BaMgPAu2 (C2/m) / ML-r2SCAN+rVV10 / interband ε2 (1.25 eV) 9
Rb2YTe3O12 (R-3m) / ML-r2SCAN+U / interband ε2 (1.25 eV) 0.35
ZnMnPt2 (P4mm) / ML-r2SCAN / interband ε2 (1.25 eV) 35
HfAlInPd8 (Im-3m) / ML-r2SCAN / interband ε2 (1.25 eV) 18
Sc3Fe3Ge2 (Cmcm) / ML-r2SCAN / interband ε2 (1.25 eV) 28
CaZr3N4 (P6_3/mmc) / ML-r2SCAN / interband ε2 (1.25 eV) 13
BaV6C3S6 (C2/m) / ML-r2SCAN / interband ε2 (1.25 eV) 11
Co2Ge (P6_3/mmc) / ML-r2SCAN / interband ε2 (1.25 eV) 31
TaIrAl3 (Cmcm) / ML-r2SCAN / interband ε2 (1.25 eV) 25
TaMo3O8 (Pnma) / ML-r2SCAN / interband ε2 (1.25 eV) 4.5
MgCu8Sn3 (P3m1) / ML-r2SCAN / interband ε2 (1.25 eV) 55
CaLu4Ag5 (P4/mmm) / ML-r2SCAN / interband ε2 (1.25 eV) 10
CaIr2YRu (Cm) / ML-r2SCAN / interband ε2 (1.25 eV) 29
CaHf2Cu9 (P63/mmc) / ML-r2SCAN / interband ε2 (1.25 eV) 29
Ca3Pd7Cu2 (I4/mmm) / ML-r2SCAN / interband ε2 (1.25 eV) 26
Nb3Rh3Ti2 (Pmmm) / ML-r2SCAN / interband ε2 (1.25 eV) 43
Mg4Zn3Mn (P4/mmm) / ML-r2SCAN / interband ε2 (1.25 eV) 39
Mg2Co2Sn (C2/c) / ML-r2SCAN / interband ε2 (1.25 eV) 32
Y5Rh2Sn (I4/mcm) / ML-r2SCAN / interband ε2 (1.25 eV) 27
Hf3CN2 (Immm) / ML-r2SCAN / interband ε2 (1.25 eV) 4.3
GaCrNi6 (P4/mmm) / ML-r2SCAN / interband ε2 (1.25 eV) 54
Ho3Sc11Cu2Ag4Sn4 (R3) / ML-r2SCAN / interband ε2 (1.25 eV) 28
YCuAl (P-62m) / ML-r2SCAN / interband ε2 (1.25 eV) 26
CaB (Pnma) / ML-r2SCAN / interband ε2 (1.25 eV) 11
LaPrMg4In2Ge2 (P21/m) / ML-r2SCAN / interband ε2 (1.25 eV) 28
Rh3ZnGa2 (P4/mmm) / ML-r2SCAN / interband ε2 (1.25 eV) 20
Sc9Pd2Au (P4/m) / ML-r2SCAN / interband ε2 (1.25 eV) 30
Mg3Pd7 (C2/m) / ML-r2SCAN / interband ε2 (1.25 eV) 27
Sc4MgFe2Al (P-1) / ML-r2SCAN / interband ε2 (1.25 eV) 23
Hf6CoSb2 (P-62m) / ML-r2SCAN / interband ε2 (1.25 eV) 27
AsTi3S6 (R-3) / ML-r2SCAN / interband ε2 (1.25 eV) 12
Ca4Al3Zn2Ga2Ag3 (Cm) / ML-r2SCAN / interband ε2 (1.25 eV) 27